Q: What does ML-r²SCAN+rVV10 with HSE06 band edges give for monolayer ZrS₂/Hf (0001) (remark: this method failed a lab check)?
A: The Φ_Bn is 0.61 eV.

Q: What does ML-BEEF-vdW, on RPBE's structures give for the (1 1 0) surface plane of BeGd₂MgO₅ [Pna2₁, #33]?
A: The BEEF-vdW-computed energy of adsorption for CO is -0.60 eV.

Task: estimate the ML-DFT (PBEsol) result for BiPm₆O₁₂ [R-3, #148].
Answer: modulus of elasticity in shear 54 GPa

Q: What does ML-hybrid DFT (HSE06) give for the (0 1 0) surface plane of Sn₂MgO₅ [P-1, #2] (from the bulk band edges)?
A: The VBM depth below vacuum is 7.93 eV.